Estimates for ideal, clean interfaces

TiAl3(101)/RuAl(111) stack by estimated r2SCAN+rVV10 -> separation work 5.81 J/m2
HfC(100)/TlAlF4(001) stack by estimated r2SCAN+rVV10 (remark: this method failed a lab check: work of separation) -> separation work 0.36 J/m2
I-4 Ni3P(100) on I4/mcm SrS2(001) by estimated r2SCAN+rVV10 (remark: this method failed a lab check: work of separation) -> separation work 2.48 J/m2
P213 CoSi(110) on R-3m PtCoO2(01-12) by estimated r2SCAN+rVV10 -> separation work 2.48 J/m2
LiZn(111)/Li(110) stack by estimated r2SCAN+rVV10 -> separation work 1.09 J/m2
Fm-3m SrO(100) on Pna21 MgSiN2(010) by estimated r2SCAN+rVV10 -> separation work 2.08 J/m2
CoGa3(111)/AcCl3(10-10) stack by estimated r2SCAN+rVV10 (remark: this method failed a lab check: work of separation) -> separation work 0.4 J/m2
PtTe(0001)/TaSe3(10-2) stack by estimated r2SCAN+rVV10 -> separation work 0.29 J/m2
Pm-3m VIr3(100) on F-43m HfPdSn(100) by estimated r2SCAN+rVV10 (remark: this method failed a lab check: work of separation) -> separation work 4.25 J/m2
Na(110)/YbSi2(11-20) stack by estimated r2SCAN+rVV10 -> separation work 0.93 J/m2
Sr3Ti2O7(001)/CaHCl(001) stack by estimated r2SCAN+rVV10 -> separation work 0.46 J/m2
HfB12(110)/LiPb(10-11) stack by estimated r2SCAN+rVV10 -> separation work 2.43 J/m2
Y3Ge4(001)/TaRu(101) stack by estimated r2SCAN+rVV10 -> separation work 3 J/m2
TmIn3(110)/NaI(110) stack by estimated r2SCAN+rVV10 (remark: this method failed a lab check: work of separation) -> separation work 0.82 J/m2
P-62m TaN(10-10) on Pnma Co2Si(001) by estimated r2SCAN+rVV10 -> separation work 3.87 J/m2
Ca(111) on NbN(110) (rock salt structure) by estimated r2SCAN+rVV10 (remark: this method has passed no lab check, and failed one on pairs that react) -> ideal work of separation (W_sep) 2.93 J/m2